Values estimated by a neural network (not calculations):

[ML-HSE06 with spin–orbit coupling] InxGa1−xAs (x = 0.3125)/AlSb heterojunction, coherently strained to (001)-oriented InP (remark: this method failed a lab check): CBM of the second layer relative to the first layer = 0.8 eV
[ML-DFT (r2SCAN)] Sr2RhPtZn6 [Fm-3m], (211)-oriented surface: surface energy = 1.0 J m-2
[ML-r2SCAN with hybrid band edges] amorphous Hf0.6Si0.4O1.22N0.52 on a GaN substrate (remark: a learned potential made the glass; this method failed a lab check): CBM of the insulator relative to the semiconductor = 1.9 eV
[ML-r2SCAN+rVV10] ZrTiS4 (2L) (remark: this method failed a lab check): energy per unit area required to separate the layers = 0.30 J m-2
[ML-hybrid DFT (HSE06)] GeP [C2/m], C-on-P substitution (remark: further charges may be stable): acceptor ionization energy (0/-) = 0.2 eV
[an ML model of the study of a defect (r2SCAN, against HSE06's band edges)] BeSiAs2 [Pmc21], H interstitial (remark: further charges may be stable): formation energy of the defect with the Fermi level at mid-gap, under growth conditions that favour it = 2.0 eV
[ML-r2SCAN, quasi-harmonic to first order] GeTeO5 [P-4]: mean linear thermal expansion coefficient at 300 K from r2SCAN = 6 ×10⁻⁶ K⁻¹
[ML-DFT (r2SCAN)] Be2Fe/ZnSe (001) contact: specific interface energy γi = 1.9 J m-2
[ML-DFT (r2SCAN)] CaFe3SiN5 [P21]: optical dielectric constant calculated with r2SCAN = 9
[ML-DFT (r2SCAN)] Ti [P63/mmc], dilute Sn solute: enthalpy of dissolution of the solute from its elemental form = -1.1 eV
[ML-DFT (r2SCAN)] V3Ir/3C-SiC (110) contact: specific interface energy γi = 2.3 J m-2
[ML-r2SCAN+rVV10] Ca4Zn2InSiS8 [P2]: predicted VBM–CBM gap = 0.3 eV
[an ML model of a dielectric-dependent hybrid with spin–orbit coupling] Sr0.5Ca0.5Zr0.75Hf0.25O3/PbTiO3 heterojunction, coherently strained to (001)-oriented KTa0.75Nb0.25O3 (remark: this method failed a lab check): VBM of the first layer relative to the second layer = -1.6 eV
[ML-DFT (r2SCAN)] crystalline Nb3ReN4 on top of amorphous HfO2 (remark: a learned potential made the glass; this method failed a lab check): effective gate work function φm,eff = 4.1 eV
[ML-r2SCAN+rVV10] a-Si0.75Sr0.25O1.11N0.43 (remark: a learned potential made the glass): gravimetric density = 3.1 g/cm3
[ML-r2SCAN+rVV10 with HSE06 band edges] SiO2 (100) (P41212) with a scheelite HfGeO4 (001) overlayer: VBM of the film relative to the substrate = -0.1 eV